Calculated results with some random noise added

Compound & System & Method & Result \\
\hline
SiC & Pd_int, q = +1, 3C, unpaired electrons: 1 & approximate HSE06 & migration barrier (in all three dimensions) 1.35 eV \\
anatase TiO2 & H_i [+1] & approximate HSE06 & activation energy for migration (within the (0 0 1) plane) 0.43 eV \\